Estimates, from a fitted model

For each compound: ML-estimated unit-cell parameter c [nm]; ML-estimated melting point [kelvins]; ML-estimated Debye temperature θ_D [K]; ML-estimated thermal expansion coefficient [10⁻⁶/K]; ML-estimated thermal conductivity [W/(cm K)]
CaGa9Ni (P63/mmc): 1.110, 770, 290, 17, 0.275
C4CdN4Rb2 (R-3c): 1.118, 410, 120, 24, 0.0163
As3KZn4 (P4/mmm): 1.080, 1200, 230, 25, 0.0164
F19Fe3Sn5 (I4cm): 0.817, 720, 240, 19, 0.0102
Fe0.255Mg0.765Se (P4/nmm): 0.817, 1600, 280, 12, 0.0227
Al5Gd (I4/mcm): 0.825, 1400, 400, 15, 0.207
Au5Ga3 (P63/mcm): 0.799, 740, 170, 19, 0.295
Mg(InC)2 (P-3m1): 0.733, 1300, 370, 13, 0.087
Cl3Cu (R-3): 1.431, 390, 180, 27, 0.0169
ErMn11Nd (I4/mmm): 0.604, 1400, 340, 16, 0.0337
AsPrPt (P-62m): 0.700, 1900, 240, 12, 0.065
Co2HoP2 (I4/mmm): 0.920, 1900, 440, 11, 0.240
K2CeCl6 (P-3m1): 0.908, 740, 170, 28, 0.0124
Al3Fe5 (I4/mcm): 0.721, 1500, 480, 13, 0.189
EuAl3.84Ga0.16 (I4/mmm): 1.152, 1300, 340, 17, 0.162
TlBiSe0.95S0.05O (R-3m): 2.036, 960, 160, 19, 0.0064